| Compound | Space group | System | Theory | Remark | Result |
|---|---|---|---|---|---|
| CdPtRh2S6 | #65 | - | ML-DFT-HSE06 | - | estimated band gap E_g 0.72 eV |
| SbNbO4 | #60 | - | ML-r²SCAN+rVV10 | - | estimated band gap E_g 2.71 eV |
| HfNiRh6 | #187 | - | ML-DFT-r2SCAN | - | estimated band gap E_g 0.00 eV |
| non-crystalline SiO2-Ga2O3-In2O3-Bi2O3 (18.1 mol% Ga2O3, 15.9 mol% In2O3 and 10.9 mol% Bi2O3, balance SiO2) | - | - | ML-r²SCAN+rVV10 | a learned potential made the glass | E 75 GPa |
| LiAg2VS4 | Pmn21 | interstitial Ag | ML-r²SCAN+rVV10 with HSE06 band edges | further charges may be stable | trap level E_t − E_v (+/0) 1.23 eV |
| In0.75Al0.25As0.75Sb0.25/Hg0.1875Zn0.8125Te on ZnTe(001) | - | - | ML-HSE06 + spin-orbit coupling | this method failed a lab check | VBM of the first layer relative to the second layer 0.04 eV |
| non-crystalline SiO2-TiO2-Al2O3 (44.3 mol% TiO2 and 8.1 mol% Al2O3, balance SiO2) | - | - | ML-DFT-r2SCAN | a learned potential made the glass | energy of formation -2.97 eV per atom |
| MgBi3Pd2S3 | #5 | - | ML-r²SCAN+rVV10 | - | plasma frequency 2.75 eV |
| MgSiSe3(1 0 -1) slab | #12 | from the bulk band edges | ML-r²SCAN+rVV10 | - | ionization energy 5.94 eV |
| Ba2CuWO6(1 1 0) slab | #5 | from the bulk band edges | ML-r²SCAN+U | - | ionization energy 4.52 eV |
| Hf4In5Zn | P4/m | - | ML-DFT-r2SCAN | - | plasma frequency 3.63 eV |
| non-crystalline In0.73Ga0.14Zn0.13O1.435 | - | - | ML-r²SCAN+rVV10 | a learned potential made the glass | volumetric mass density 6.57 g cm⁻³ |